A fitted model's guesses for possibly hypothetical materials.

ML-HSE06 hybrid DFT run on FeCuSeS in #25 finished: birefringence = 0.306